# Output of a DFT surrogate for real and hypothetical materials

When Zr2Si5Ni3Ge3 (R3) is calculated with ML-r²SCAN, the K is 138 GPa.
We ran ML-r²SCAN on iron cobalt silicide (Fe₃Co₄Si) (#139) and found that its K is 213 GPa.
We ran ML-r²SCAN on Pd2Rh3Au (R-3m) and found that its K is 209 GPa.
When Ca₂GeN₂ (#64) is calculated with ML-r²SCAN, the K is 84 GPa.
We ran ML-r²SCAN on intermetallic YZn₆In₆ (#191) and found that its K is 65 GPa.
We ran ML-r²SCAN on NdAu2As2 (I4/mmm) and found that its K is 92 GPa.
When Ru₉Ge₃B₈ (#189) is calculated with ML-r²SCAN, the K is 264 GPa.
When bismuth iron oxide (Bi₂FeO₅) (#129) is calculated with ML-r2SCAN+U, the K is 109 GPa.
When BaP₅S₃O₃ (#76) is calculated with ML-r2SCAN+rVV10, the K is 23 GPa.
We ran ML-r²SCAN on intermetallic Zr₂Cu₅AgPt (#43) and found that its K is 157 GPa.
When La₃GeS₂ (#71) is calculated with ML-r2SCAN+rVV10, the K is 73 GPa.
We ran ML-r²SCAN on zirconium indium tin carbide (Zr₄InSnC₂) (#187) and found that its K is 132 GPa.
When lutetium indium sulfide (Lu₃InS₆) (#36) is calculated with ML-r2SCAN+rVV10, the K is 71 GPa.
We ran ML-r²SCAN on intermetallic ZrPd₅Sn (#123) and found that its K is 154 GPa.
When Na3Y4Zn6I3O24 (R-3) is calculated with ML-r²SCAN, the K is 116 GPa.
We ran ML-r²SCAN on intermetallic MgBaSn₂ (#123) and found that its K is 38 GPa.
When intermetallic HfRh₂Cu (#123) is calculated with ML-r²SCAN, the K is 210 GPa.
When cesium thulium zirconium selenide (CsTmZrSe₄) (#2) is calculated with ML-r2SCAN+rVV10, the K is 25 GPa.
We ran ML-r²SCAN on tungsten tantalum silicide (W₃Ta₈Si₅) (#221) and found that its K is 241 GPa.
We ran ML-r²SCAN on calcium magnesium silicide (CaMg₅Si) (#123) and found that its K is 41 GPa.
When potassium platinum oxide (K₂Pt₆O₁₃) (#12) is calculated with ML-r²SCAN, the K is 57 GPa.
We ran ML-r²SCAN on MgTePd₂ (#225) and found that its K is 104 GPa.
When ScGeSi (Cmcm) is calculated with ML-r²SCAN, the K is 92 GPa.
We ran ML-r²SCAN on barium nickel copper phosphide (Ba₂NiCuP₂) (#187) and found that its K is 69 GPa.